Machine-learning estimates

When monolayer MoS2 on ZrSiTe is calculated with ML-r2SCAN+rVV10 with HSE06 band edges (remark: this method failed a lab check), the electron barrier is 0.8 eV.
We ran ML-r2SCAN+rVV10 with HSE06 band edges on monolayer ZrNCl on Ag(111) (remark: this method failed a lab check) and found that its electron barrier is 0.1 eV.